{"formula": "TiMgLu2O7", "sg": "R3c", "xc": "ML-r2SCAN", "remark": "without LO-TO splitting", "ω_max(Γ) [cm-1]": 865}
{"formula": "non-crystalline Hf0.35Al0.32Si0.33O1.84", "xc": "ML-r2SCAN with HSE06's shift", "remark": "a learned potential made the glass; this method failed a lab check", "estimated optical band gap E_g from the Tauc plot [eV]": 5.97}
{"formula": "film of La2Si2O7(011) on cubic CdS(110)", "xc": "ML-r2SCAN+rVV10", "remark": "this method failed a lab check", "work of separation per unit area [J/m^2]": 0.76}
{"formula": "P-3m1 La2O3(0001) on C2/c MgGeO3(11-1)", "xc": "ML-r2SCAN+rVV10 with HSE06 band edges", "hole barrier from the film into the substrate [eV]": 0.88}
{"formula": "CrBa2S4", "sg": "Pnma", "xc": "ML-r2SCAN", "formation energy per atom [eV atom⁻¹]": -1.77}
{"formula": "Sb(0001) contact to monolayer ZrS2", "xc": "ML-r2SCAN+rVV10 with HSE06 band edges", "remark": "this method failed a lab check", "n-type Schottky barrier [eV]": 0.25}
{"formula": "film of Nb(110) on RbErS2(10-11)", "xc": "ML-r2SCAN+rVV10", "remark": "this method failed a lab check", "work of separation per unit area [J/m^2]": 1.01}
{"formula": "P3121 GeO2(10-11) on P213 ZrOS(110)", "xc": "ML-r2SCAN+rVV10", "remark": "this method failed a lab check", "work of separation per unit area [J/m^2]": 1.57}
{"formula": "crystalline Cd on amorphous HfO2", "xc": "ML-r2SCAN", "remark": "a learned potential made the glass; this method failed a lab check", "WF_eff [eV]": 3.98}
{"formula": "interface of AlAs with In0.4375Al0.3125Ga0.25P, strained to GaAs (110)", "xc": "ML-HSE06+SOC", "remark": "this method failed a lab check", "hole barrier from the first layer into the second layer [eV]": 0.11}
{"formula": "SnMgAs2", "sg": "I-42d", "case": "Sb atom occupying a Sn lattice site", "xc": "ML-DD-RSH-CAM", "remark": "further charges may be stable", "ε(+1/0) − E_v [eV]": 1.43}
{"formula": "Ir3Y2Si", "sg": "P6_3/mmc", "xc": "ML-r2SCAN", "formation energy per atom [eV atom⁻¹]": -1.00}
{"formula": "mercuric chloride", "sg": "Pnma", "case": "(100) face, from the bulk band edges", "xc": "ML-r2SCAN+rVV10", "valence band maximum below the vacuum level [eV]": 7.83}
{"formula": "CsLuO4", "sg": "I4_1/a", "case": "O vacancy (v_O) diffusion, ion charge: -2, path: the easiest", "xc": "ML-r2SCAN on a learned potential's paths", "diffusion barrier [eV]": 0.93}
{"formula": "Hg3Se2Cl2", "sg": "I2_13", "case": "at 300 K", "xc": "ML-r2SCAN+rVV10", "lattice thermal conductivity without isotope scattering [W/mK]": 0.66}
{"formula": "bcc barium", "case": "dilute W solute", "xc": "ML-r2SCAN", "enthalpy of solution from the pure element [eV]": 2.39}
{"formula": "PtTe contact to monolayer PtSe2", "xc": "ML-r2SCAN+rVV10 with HSE06 band edges", "remark": "this method failed a lab check", "n-type Schottky barrier [eV]": 0.84}
{"formula": "CeNbN3", "sg": "Cmcm", "xc": "ML-r2SCAN", "conduction-band effective mass [m_e]": 5.0}
{"formula": "YAg3Al", "sg": "P21/m", "xc": "ML-r2SCAN", "bulk modulus K [GPa]": 89}
{"formula": "Mo(110) contact to monolayer MoSe2", "xc": "ML-r2SCAN+rVV10", "unrelaxed work of separation W_sep [J/m^2]": 1.56}
{"formula": "SnRhTi", "sg": "Pnma", "case": "(210) face", "xc": "ML-RPBE", "C adsorption energy (RPBE) [eV]": 2.23}
{"formula": "film of MgNb2O6(010) on PbTe(100)", "xc": "ML-r2SCAN+rVV10", "remark": "this method failed a lab check", "work of separation per unit area [J/m^2]": 0.48}
{"formula": "gadolinium zirconate pyrochlore", "case": "Gd vacancy (v_Gd) diffusion, ion charge: 3, path: the easiest", "xc": "ML-HSE06 on a learned potential's paths", "diffusion barrier [eV]": 2.65}
{"formula": "Sb6SiS10", "sg": "R-3m", "case": "(10-14) surface, from the bulk band edges", "xc": "ML-HSE06", "valence band maximum below the vacuum level [eV]": 5.08}